Ba2MgPd3As4 [P-4m2] was studied in ML-DFT (r2SCAN), where its real part of the dielectric function at 633 nm equals -1.4.

Mg4RhZn [C2/c] was studied in ML-DFT (r2SCAN), where its bulk resistivity × electron mean free path equals 16.6 ×10⁻¹⁶ Ω m².

Within ML-r²SCAN+U, Sr5Mo2O12 [C2/m] is found to have a dE_g/dP of 1 meV/GPa.

Ni4IrGa5 [P4/mmm] was studied in ML-DFT (r2SCAN), where its interband imaginary permittivity ε″ at 1.25 eV equals 12.1.